Calculated results with some random noise added

Compound, Symmetry, Case, Functional, Remark, Result
4H-SiC, P63mc, P on Si's site next to interstitial N, approximate HSE06, N_i can rearrange into a lower defect, binding energy (positive means attraction) for P_Si^+1 + N_i^-1 → (P_Si-N_i)^0 0.96 eV
C, Fd-3m, Si on C's site next to Si on C's site, approximate HSE06, -, (0/-2) CTL above the VBM 5.41 eV